| Formula | Space group | Theory | Highest plasma frequency [eV] |
|---|---|---|---|
| YFe | R-3m, no. 166 | ML-r2SCAN+rVV10 | 3.29 |
| BeMnSi | Pnma, no. 62 | ML-r2SCAN meta-GGA | 2.09 |